Rough figures, taken from calculations and perturbed at random.

Applied to a TiSi (110) [Pnma]/TmNiSb (110) [F-43m] Schottky contact (remark: this method failed a lab check: a barrier's change between two metals on one substrate; 4f levels left out), approximate r2SCAN+rVV10 with HSE06 band edges gives the Φ_Bn as about -0.26 eV.
The approximate r2SCAN+rVV10 with HSE06 band edges prediction for the Φ_Bn of monolayer arsenene in contact with Sn (101) (remark: this method failed a lab check: a barrier's change between two contacts, against spectra) is 0.36 eV.
The approximate r2SCAN with HSE06 band edges number for the Φ_Bn of CdTe (001) contacted by Ti3Pt (remark: this method failed its lab check) is -0.1 eV.
With approximate r2SCAN with HSE06 band edges, the Φ_Bn for Cd2SeTe (001) contacted by Ta2C (remark: this method failed its lab check) is -0.6 eV.
Here the Φ_Bn for Pm-3m NbIr3(111) on P63mc AlN(11-20) (remark: this method failed a lab check: a barrier's change between two metals on one substrate) is given by approximate r2SCAN+rVV10 with HSE06 band edges as 3.2 eV.
We consider Ru2Si on Si(001), with segregated Mo (remark: this method failed its lab check), for which the approximate r2SCAN with HSE06 band edges Φ_Bn is about 0.68 eV.
With approximate r2SCAN with HSE06 band edges, the Φ_Bn for Rh2Si on Si(111), with segregated Ti (remark: this method failed its lab check) is about 0.76 eV.
For In2AsP (110) contacted by HfSi (remark: this method failed a lab check: a barrier's change between two contacts on one III–V crystal; this method failed a lab check: a barrier's change between two nitrides or other such compounds on Si or Ge), the Φ_Bn expected from approximate r2SCAN with HSE06 band edges is about 0.25 eV.
The table lists the approximate r2SCAN with HSE06 band edges Φ_Bn for Si (111) contacted by Pt2Si, with Er segregated at the interface (remark: this method failed its lab check; 4f levels left out) as about 1.0 eV.
Evaluating the Φ_Bn for ScGa2 on c-BN(110) (remark: this method failed its lab check) with approximate r2SCAN with HSE06 band edges gives 2.80 eV.
Result for a Ni2Si (100) [Pnma]/GdNbO4 (010) [C2/c] Schottky contact (remark: this method failed a lab check: a barrier's change between two metals on one substrate; 4f levels left out), approximate r2SCAN+rVV10 with HSE06 band edges level, Φ_Bn: 0.9 eV.
Our approximate r2SCAN with HSE06 band edges estimate of the Φ_Bn for Si (001) contacted by CoSi, with P segregated at the interface (remark: this method failed its lab check) is about 0.32 eV.
For the Φ_Bn of a TiN (100) [Fm-3m]/NaH (100) [Fm-3m] Schottky contact (remark: this method failed a lab check: a barrier's change between two metals on one substrate), approximate r2SCAN+rVV10 with HSE06 band edges yields about 1.68 eV.
As for SiGe (001) contacted by Li, the Φ_Bn with approximate r2SCAN with HSE06 band edges comes out at about -0.1 eV.
We consider AlN (000-1) contacted by TiGe2 (remark: this method failed its lab check), for which the approximate r2SCAN with HSE06 band edges Φ_Bn is 2.11 eV.
In the case of a V2AlC (0001) [P63/mmc]/GdAlO3 (100) [Pnma] Schottky contact (remark: this method failed a lab check: a barrier's change between two metals on one substrate; 4f levels left out), the Φ_Bn from approximate r2SCAN+rVV10 with HSE06 band edges is about 2.1 eV.
For reference, the approximate r2SCAN with HSE06 band edges Φ_Bn for AlGaN2 (000-1) contacted by AuCu3 (remark: this method failed its lab check) is about 2.82 eV.
